Neither calculated nor measured, every value below is a machine-learned model's estimate of what the named method would find. Some random noise has been added.

Within the ML-predicted HSE06 approximation, the defect-pair binding energy for Mg occupying one Ge site and Li substituting for Si side by side in SiGe (F-43m) (remark: all defects neutral) takes the value about 1.6 eV.
At the ML-predicted HSE06 level, the defect-pair binding energy for Na substituting for Ge adjacent to substitutional Ni in Ge (remark: all defects neutral) is 1.32 eV.
Property: film-substrate work of separation (including relaxation, with the impurity remaining on the surface where it is more stable); system: the Ir(111)/MgWO4(010) (wolframite structure) stack with S impurities at 2.9e14 cm⁻² between the layers (remark: not checked against measurements); ML-predicted r2SCAN value: 0.01 J/m².
For reference, the ML-predicted HSE06 neutral complex binding energy for β-Si3N4 with a vacant N site sitting right next to one Cd atom in place of a host Si atom is 6.3 eV.
The ML-predicted HSE06 result for the defect-pair binding energy (all species neutral, positive for attraction) of an interstitial vanadium atom as a nearest neighbour of Al on the Mo sublattice in MoS2 (P63/mmc) is 1.8 eV.
For Sn(100) on LaGaO3(120) (orthorhombic perovskite structure) with S at a coverage of 0.50 ML where the two meet (remark: this method failed a lab check: a work of adhesion's change between two substrates), the relaxed separation energy per unit area expected from ML-predicted r2SCAN+rVV10 is 0.6 J/m².
According to ML-predicted HSE06, the pairing energy (isolated neutral defects minus neutral pair, positive if bound) for the B-on-Si substitution and a single Fe atom replacing Ge side by side in SiGe (F-43m) equals 0.5 eV.
The ML-predicted HSE06 value of the neutral complex binding energy for F substituting for Se immediately neighbouring substitutional Ba on the W site in bulk 2H-WSe2 is about 3.0 eV.
System: the AgMg(110)/fluorite-type CoSi2(111) stack with F at 8.2 atoms per nm² between the layers (remark: not checked against measurements); functional: ML-predicted r2SCAN; impurity-modified work of separation: 0.4 J/m².
ML-predicted HSE06 | a complex of one vacancy and one Sn and one B on adjoining lattice sites in Ge | total binding energy (neutral cluster relative to all its separate neutral parts, positive if bound) | 0.8 eV
With ML-predicted r2SCAN, the segregation energy (minimum dopant energy over interface sites minus its energy within the semiconductor) for a single Co interstitial placed at the BaGe6-on-Si(110) interface (remark: an idealized interface) is about -1.2 eV.
The table lists the ML-predicted r2SCAN interfacial work of separation (both surfaces relaxed, impurity retained by the one that binds it more strongly) for the Ni(001)/TaN(001) (rock salt structure) stack with 2.1 H atoms per square nanometre between the layers (remark: not checked against measurements) as 3.1 J/m².
Question: For an interface holding F at a coverage of 1/2 ML between Pd(111) and tungsten carbide-type MoC(10-10) (remark: this method has passed no lab check, and failed one on pairs that react), what is the interfacial work of separation (both surfaces relaxed, impurity retained by the one that binds it more strongly) in ML-predicted r2SCAN+rVV10? Answer: 1.22 J/m2.
Applied to CaF2 (Fm-3m) containing O occupying one F site and a vacant Ca site as nearest neighbours, ML-predicted HSE06 gives the neutral binding energy (referenced to the two isolated neutral defects, positive if pairing is favoured) as 0.4 eV.
Using ML-predicted r2SCAN, we find that the relaxed interfacial work of separation for Al(001) deposited over a sheet density of 8.8e14 B atoms per cm² on rock salt-type HfC(110) (remark: not checked against measurements) is about 1.7 J/m².
In the case of the Zr_i defect at the Si(001) face beneath a layer of V3Ir (remark: an idealized interface), the segregation energy per dopant atom from ML-predicted r2SCAN is -3.1 eV.
